# Output of a DFT surrogate for known or invented materials

When CrGeNi (P-62m, #189) is calculated with ML-DFT-r2SCAN, the ε2 at 0.5 eV excluding the intraband (Drude) term is 38.9.

We ran ML-DFT-r2SCAN on MoNiP2 (P63/mmc, #194) and found that its ε2 at 0.5 eV excluding the intraband (Drude) term is 26.7.

We ran ML-DFT-r2SCAN on Pd9Sb2Ti (P4/mmm, #123) and found that its ε2 at 0.5 eV excluding the intraband (Drude) term is 55.

We ran ML-DFT-r2SCAN on Hf2Li3Ti3Zr4 (Cmc21, #36) and found that its ε2 at 0.5 eV excluding the intraband (Drude) term is 72.

We ran ML-DFT-r2SCAN on BaCaSi2Ti2 (P-3m1, #164) and found that its ε2 at 0.5 eV excluding the intraband (Drude) term is 22.7.

When Ag4Ca2Ge3P (P-4m2, #115) is calculated with ML-DFT-r2SCAN, the ε2 at 0.5 eV excluding the intraband (Drude) term is 80.

When RhSe6Ta2 (C2/m, #12) is calculated with ML-r²SCAN+rVV10, the ε2 at 0.5 eV excluding the intraband (Drude) term is 13.5.

When Cu6IrLa5Rh3Si4 (P-4m2, #115) is calculated with ML-DFT-r2SCAN, the ε2 at 0.5 eV excluding the intraband (Drude) term is 63.

When Au5In2Sr (P4bm, #100) is calculated with ML-DFT-r2SCAN, the ε2 at 0.5 eV excluding the intraband (Drude) term is 82.

When GeRhSr2 (Amm2, #38) is calculated with ML-DFT-r2SCAN, the ε2 at 0.5 eV excluding the intraband (Drude) term is 16.4.

We ran ML-DFT-r2SCAN on Ge4Nb14TaTi5 (P3m1, #156) and found that its ε2 at 0.5 eV excluding the intraband (Drude) term is 119.

When LaMnNi2 (R-3m, #166) is calculated with ML-DFT-r2SCAN, the ε2 at 0.5 eV excluding the intraband (Drude) term is 59.

We ran ML-DFT-r2SCAN on VNiPt3 (P2221) and found that its ε2 at 0.5 eV excluding the intraband (Drude) term is 104.

We ran ML-DFT-r2SCAN on AsHfNTa2 (P4/mmm, #123) and found that its ε2 at 0.5 eV excluding the intraband (Drude) term is 55.

When MgScTiZr (P4mm, #99) is calculated with ML-DFT-r2SCAN, the ε2 at 0.5 eV excluding the intraband (Drude) term is 62.

When Ag10BaSe2 (Fmmm, #69) is calculated with ML-DFT-r2SCAN, the ε2 at 0.5 eV excluding the intraband (Drude) term is 37.3.

When Au3BaSr2 (Cmmm, #65) is calculated with ML-DFT-r2SCAN, the ε2 at 0.5 eV excluding the intraband (Drude) term is 25.3.

When As4Ni3Ti (P3m1, #156) is calculated with ML-DFT-r2SCAN, the ε2 at 0.5 eV excluding the intraband (Drude) term is 62.

When Bi6GaY2 (C2/m, #12) is calculated with ML-r²SCAN+rVV10, the ε2 at 0.5 eV excluding the intraband (Drude) term is 83.

We ran ML-DFT-r2SCAN on Ag7Sb2Sn2Y (I4/mmm, #139) and found that its ε2 at 0.5 eV excluding the intraband (Drude) term is 69.

When Ba6Au5 (Immm) is calculated with ML-DFT-r2SCAN, the ε2 at 0.5 eV excluding the intraband (Drude) term is 46.

When Cu4Mn (I4/m, #87) is calculated with ML-DFT-r2SCAN, the ε2 at 0.5 eV excluding the intraband (Drude) term is 23.1.

We ran ML-DFT-r2SCAN on GaZr5Mg4 (C2/m) and found that its ε2 at 0.5 eV excluding the intraband (Drude) term is 64.

When OTeTi (Pnma, #62) is calculated with ML-r²SCAN+rVV10, the ε2 at 0.5 eV excluding the intraband (Drude) term is 13.4.